Approximate values from a learned model:

K3LiIrO4 [C2/c] (at a temperature of 300 K) was studied in ML-r2SCAN, where its isotopically pure lattice thermal conductivity equals 1.48 W/(m K).

Within ML-r²SCAN+rVV10, amorphous Ti0.44Ta0.27Si0.23La0.06O2.105 (remark: a learned potential made the glass) is found to have a Young's modulus of 90 GPa.

the cubic LaB6(111)/tetragonal BaTiO3(100) interface, coincidence cell 2 was studied in ML-r²SCAN+rVV10 (remark: this method failed a lab check), where its work of separation equals 1.22 J/m².

Cs2Cd4MgSnSe8 [C2/c] (temperature: 300) was studied in ML-r²SCAN+rVV10, where its mean lattice thermal conductivity with one isotope of each element at 300 K by the Boltzmann equation in r2SCAN equals 0.35 W/(m K).

Within ML-r2SCAN, La as a dilute alloying solute in fcc Mg is found to have a heat of solution from its element of 0.41 eV.

A (110) slab of Lu2SeO6 [Immm] was studied in ML-r2SCAN, where its ionization energy equals 7.09 eV.

Within ML-r²SCAN+D3, amorphous Ga0.13As0.04Te0.83 (remark: a learned potential made the glass) is found to have a formation energy of -0.01 eV/atom.

S substituting for F in K4Li2Pd3F18 [Imm2] was studied in ML-HSE06 (remark: further charges may be stable), where its transition level above valence band (+1/0) equals 1.97 eV.

BaCa8Sb6 [R-3] was studied in ML-HSE06, where its electronic permittivity equals 7.35.

Within ML-r²SCAN+rVV10, Sb(0001) on RhSi(001) (FeSi structure) (remark: this method failed a lab check) is found to have a work of separation of 0.97 J/m².

the cubic Co3O4(110)/cubic CuCl(100) interface was studied in ML-r²SCAN+rVV10 (remark: this method failed a lab check), where its work of separation equals 1.15 J/m².

Within ML-r2SCAN, crystalline Ta3AlN4 on amorphous ZrO2 with 2 O/nm² between them (remark: a learned potential made the glass; this method failed a lab check) is found to have an effective work function of 4.02 eV.